| Crystal | Space group | Functional | P-wave velocity V_P [km/s] |
|---|---|---|---|
| NdPd2Si2 | I4/mmm | ML-r²SCAN | 5.34 |
| MgPd6Ni | Fm-3m | ML-r²SCAN | 4.68 |
| CsTiCl3 | C2/m | ML-r²SCAN+U+rVV10 | 3.04 |
| La2MgCo4Al3 | P-4m2 | ML-r²SCAN | 4.51 |